Rough figures, taken from calculations and perturbed at random.

Going by approximate r2SCAN with HSE06 band edges, the hole injection barrier for Zr₃In deposited on Cd₂SeTe (001) (remark: this method failed its lab check) should be about 1.7 eV.
Note on crystalline Ni on top of amorphous HfSiO₄, interfacial oxygen 7 nm⁻² (remark: a learned potential made the glass; doubtful): hole injection barrier with approximate r2SCAN with HSE06 band edges is about 2.01 eV.
The approximate r2SCAN with HSE06 band edges number for the hole injection barrier of NiSi deposited on In₂AsP (110) (remark: this method failed a lab check: a barrier's change between two contacts on one III–V crystal; this method failed a lab check: a barrier's change between two nitrides or other such compounds on Si or Ge) is about 0.9 eV.
Method: approximate r2SCAN with HSE06 band edges; property: hole injection barrier; structure: Mn₂Ga₅ deposited on Si (100) (remark: this method failed its lab check); value: about 0.5 eV.
Within the approximate r2SCAN+rVV10 with HSE06 band edges approximation, the hole injection barrier for 1L GeS/TiC (100) (remark: the sheet didn't stay whole; this method failed a lab check: a barrier's change between two contacts, against spectra) takes the value 0.6 eV.
